Estimated by a model fitted to DFT

With ML-predicted r²SCAN+rVV10, we obtain for Pnma SrNbO3(100) on C2/m Pt3Si(10-1) a work of separation per unit area of 3.22 J m-2. With ML-predicted r²SCAN+rVV10, we obtain for a ZrGe(010)/MgF2(101) junction (remark: this method failed a lab check: work of separation) a work of separation per unit area of 0.69 J m-2.